ordered Mg3Al0.5Ga0.5 (Amm2, #38); ML-r²SCAN; lightness in the CIE L*a*b* color space: 95
Nb4RhV3 (Pmmm, #47); ML-r²SCAN; lightness in the CIE L*a*b* color space: 83
Ca6ZnNi4Sn9 (Fmmm, #69); ML-r²SCAN; lightness in the CIE L*a*b* color space: 76
SrCo2Ga2 (Cmc2_1, #36); ML-r²SCAN; lightness in the CIE L*a*b* color space: 78
La8Bi4AsS3 (R-3m, #166); ML-r²SCAN+rVV10; lightness in the CIE L*a*b* color space: 64
La2Pd3Ge (Pmm2); ML-r²SCAN; lightness in the CIE L*a*b* color space: 74
Pr2Sr5Pb (Cmcm, #63); ML-r²SCAN; lightness in the CIE L*a*b* color space: 77
Sr2MgSb3Al4 (P4/mmm, #123); ML-r²SCAN; lightness in the CIE L*a*b* color space: 75